Rough figures, taken from calculations and perturbed at random

{"compound": "wurtzite GaN", "space_group": "P63mc", "system": "Al on Ga's site next to Mg on Ga's site", "method": "approximate DFT-HSE06", "binding energy of the complex for neutral pair from neutral constituents (energy cost of separating the pair) [eV]": -0.08}